These calculated values have been blurred a little, so none is exact.

Modelling Al on Hf's site next to C on O's site in HfZrO4 (Pc, an ordered alloy) with approximate PBE0, one finds that the metastable ε(+/0) − E<sub>v</sub> is 3.84 eV.
The approximate hybrid DFT (HSE06) value of the binding energy E<sub>b</sub> (neutral defects, positive if bound) for a nearest-neighbor S<sub>N</sub>–O<sub>N</sub> pair in cubic boron nitride is about 2.2 eV.
Estimated free energy change per solute atom on segregation from the bulk to grain boundaries for Y in Ir at 450 K (approximate DFT (r2SCAN)): about -1.7 eV.
For a nearest-neighbor F<sub>i</sub>–N<sub>O</sub> pair in monoclinic zirconium oxide (remark: N_O–F_i can rearrange into a lower defect), we find the approximate hybrid DFT (HSE06) metastable E<sub>c</sub> − ε(2+/+) to be 2.35 eV.
With the approximate DFT (r2SCAN) functional, the electron barrier from Si into Ge for the interface of Ge on Si(001) works out to 0.39 eV.
For the hole barrier from Ge into Si for the interface between Ge and the Si(001) substrate, the approximate hybrid DFT (HSE06) value is 0.91 eV.
The approximate hybrid DFT (HSE06) result for the metastable E<sub>c</sub> − ε(2−/3−) of a nearest-neighbor W<sub>Hf</sub>–S<sub>O</sub> pair in monoclinic hafnium dioxide (remark: some electrons of S_O–W_Hf(-3) may be the host's own; a level of S_O–W_Hf may be missing) is -0.25 eV.
The work of separation W<sub>sep</sub> without relaxation for crystalline Pt3W on amorphous ZrO2 with 7 O/nm² between them (remark: a learned potential made the glass), according to approximate DFT (r2SCAN), is about 2.3 J/m².
The short answer is that the approximate hybrid DFT (HSE06) migration barrier in all three dimensions for diffusion of the B<sub>Al</sub>-V<sub>Al</sub> complex in aluminium arsenide (charge state -3) (remark: The lowest form's or the saddle's largest moves, in the smaller cell and then in HSE06, add up to over 0.8 Å, so HSE06's value is less sure) is about 2.69 eV.
As for a nearest-neighbor Sr<sub>Hf</sub>–N<sub>O</sub> pair in m-hafnium dioxide, the lowest energy found relative to the nearest-neighbour configuration for defects 4.6 Å apart in charge state -3 with approximate DFT (r2SCAN) comes out at about -0.4 eV.
In this work, the energy of segregation from the bulk for a-Ti<sub>0.50</sub>Si<sub>0.50</sub>/Si interface model 1 with Se_Si in plane 3 (site 2, 4 Si in the first shell) at the approximate r2SCAN (Ansatz, unrelaxed) level is -0.6 eV.
Next is a nearest-neighbor F<sub>i</sub>–N<sub>O</sub> pair in indium gallium zinc oxide (#10, ordered alloy structure) (remark: N_O–F_i(0) can rearrange into a lower defect; the host may rearrange around N_O–F_i(0); N_O–F_i can rearrange into a lower defect; F_i can rearrange into a lower defect), where approximate hybrid DFT (HSE06) puts the binding energy E<sub>b</sub> (neutral defects, positive if bound) at about 1.34 eV.
Approximate DFT (r2SCAN) hole barrier from In<sub>0.5</sub>Ga<sub>0.5</sub>As into InP for the interface of In0.5Ga0.5As on InP(001): about 0.34 eV.
Note on F<sub>i</sub> diffusion in zircon-type hafnium orthosilicate (charge state -1): upper bound for the barrier height of long-range 3-D migration with approximate DFT (r2SCAN) is 0.38 eV.
If approximate DFT (r2SCAN) is used for indium sitting on aluminum or gallium sites where the AlN layer meets the underlying GaN(0001) (2.85×10¹⁴ cm⁻²), the resulting energy of segregation to the interface from within GaN is about -0.11 eV.
Approximate DFT (r2SCAN) | a nearest-neighbor Ti<sub>Mo</sub>–Se<sub>S</sub> pair in 2H-molybdenum(IV) sulfide | lowest energy found relative to the nearest-neighbour configuration for defects 4.61 Å apart in charge state -2 | about 0.00 eV
